Values estimated by a neural network for materials that may not exist

Compound	Symmetry	Method	Predicted a_V (lowest direct gap) [eV]
trigonal Ti₂Mn₃ReO₉	P3m1	ML-r2SCAN+U	1.3
orthorhombic SrCaLu₂O₅	Pbam	ML-r2SCAN meta-GGA	0.9
orthorhombic Ba₃Ra₅WO₁₇	Pnma	ML-r2SCAN meta-GGA	0.0
monoclinic B₂Ni(CN)₄	P2₁/c	ML-r2SCAN meta-GGA	1.9
monoclinic C₈H₉F₈N₄NiP	C2/c	ML-r2SCAN+rVV10	1.5
trigonal Y₂SeS₂	P3̄m1	ML-r2SCAN+rVV10	1.7
Li22H16F6O2Se2	P-1	ML-r2SCAN+rVV10	-0.8
monoclinic SrCuCrS₃	P2₁/m	ML-r2SCAN meta-GGA	-1.8
orthorhombic CrBOI	Pmc2₁	ML-r2SCAN meta-GGA	0.4
trigonal ZnSbO₂Br	P3̄m1	ML-r2SCAN meta-GGA	-1.3
Ra2ScGaSe5	Cmc21	ML-r2SCAN+rVV10	0.7
YF3	P4/nmm	ML-r2SCAN meta-GGA	-3.7